Rough figures, taken from calculations and perturbed at random.

The entry for the Si<sub>0.75</sub>Ge<sub>0.25</sub>/Si(001) heterojunction with Na incorporated interstitially at the interface (1.69×10¹⁴ per cm²) (remark: the alloy is an ordered stand-in) records the approximate DFT-r2SCAN segregation energy (from the interior of Si0.75Ge0.25) as 0.1 eV.
For the Si<sub>0.5</sub>Ge<sub>0.5</sub>/Si(110) heterojunction with F incorporated interstitially at the interface (1.19×10¹⁴ per cm²) (remark: the alloy is an ordered stand-in), the segregation energy (from the interior of Si) at the approximate DFT-HSE06 level of theory is -0.01 eV.
Note that the approximate r2SCAN+rVV10 with HSE06 band edges electron barrier from the lower sheet into the upper for a vertical Mo<sub>0.25</sub>W<sub>0.75</sub>Te<sub>2</sub>/PtSe<sub>2</sub> heterostructure of monolayers is about 0.36 eV.
Next is the InP/In<sub>0.875</sub>Al<sub>0.125</sub>As<sub>0.1875</sub>P<sub>0.8125</sub> heterojunction, coherently strained to (110)-oriented In<sub>0.25</sub>Ga<sub>0.75</sub>As, where approximate HSE06 with spin–orbit coupling puts the hole barrier from the first layer into the second at -0.01 eV.
The approximate DFT-r2SCAN number for the segregation energy per defect of a Σ9(221) copper grain boundary with carbon in interstices 1 and 3, oxygen substituted at the spacious site and sulfur substituted at the tight site is about -0.50 eV.
The approximate r2SCAN+rVV10 with HSE06 band edges prediction for the hole barrier from the lower sheet into the upper of a vertical InOBr/Mo<sub>0.5</sub>W<sub>0.5</sub>S<sub>2</sub> heterostructure of monolayers (remark: this method failed a lab check: barrier for holes) is about 1.6 eV.
For interstitial Cu at the InAs/GaSb(001) interface (1.33×10¹⁴ per cm²), approximate DFT-HSE06 gives the segregation energy (from the interior of InAs) as about -0.04 eV.
Approximate DFT-r2SCAN partition energy (inside Si0.5Ge0.5 less inside Si) for substitutional Sb on Ge or Si sites at the Si<sub>0.5</sub>Ge<sub>0.5</sub>/Si(110) interface (1.19×10¹⁴ per cm²) (remark: the alloy is an ordered stand-in): 0.0 eV.
Note that the approximate DFT-r2SCAN segregation energy (from the interior of GaAs) for substitutional Ge on the Ga or In site at the In<sub>0.25</sub>Ga<sub>0.75</sub>As/GaAs(001) heterointerface (1.56×10¹⁴ per cm²) is -0.01 eV.
What does approximate DFT-HSE06 give for the binding energy (positive if they attract) (between neutral defects) of Mg on Ga's site next to interstitial F in wurtzite GaN (P63mc) (remark: Mg_Ga–F_i can rearrange into a lower defect; F_i can rearrange into a lower defect)? 1.4 eV.
At the approximate DFT-HSE06 level, the binding energy (positive if they attract) (between neutral defects) for a Zr<sub>In</sub>-V<sub>O</sub> pair in c-In<sub>2</sub>O<sub>3</sub> is -0.3 eV.
Question: For diffusion of interstitial W in SnO<sub>2</sub> (tin oxide) (P4<sub>2</sub>/mnm, no. 136, rutile, +6 charge state) (remark: r2SCAN's barrier changed by -0.32 eV from the smaller supercell to the larger, so it may not be converged in the cell's size; In r2SCAN another form that isn't compact lies up to 0.2 eV below the one that the barrier counts from; The lowest form's or the saddle's largest moves, in the smaller cell and then in HSE06, add up to over 0.8 Å, so HSE06's value is less sure), what is the upper bound on the migration barrier (in all three dimensions) in approximate DFT-r2SCAN? Answer: about 2.4 eV.
Estimated valence offset (film less substrate) for the Pr<sub>2</sub>O<sub>3</sub>(0001) (P-3m1)/GeSb<sub>2</sub>Te<sub>4</sub>(0001) (R-3m) interface (remark: 4f levels left out) (approximate r2SCAN+rVV10 with HSE06 band edges): -2.98 eV.
The approximate DFT-HSE06 number for the segregation energy (from the interior of InP) of substitutional N on the As or P site at the In<sub>0.5</sub>Al<sub>0.5</sub>As/InP(001) heterointerface (1.43×10¹⁴ per cm²) is -0.28 eV.
Next is the Hg<sub>0.0625</sub>Cd<sub>0.8125</sub>Mg<sub>0.125</sub>S<sub>0.125</sub>Se<sub>0.875</sub>/Cd<sub>0.6875</sub>Mg<sub>0.3125</sub>Se<sub>0.9375</sub>Te<sub>0.0625</sub> heterojunction, coherently strained to (001)-oriented ZnTe, where approximate HSE06 with spin–orbit coupling puts the hole barrier from the first layer into the second at about -0.17 eV.
Based on approximate DFT-r2SCAN, the solute-vacancy binding energy (positive if they attract) for Sn migration by the vacancy mechanism in Ru (P63/mmc, hcp, on Ru's site, paired with a vacancy of Ru) is estimated at 0.6 eV.
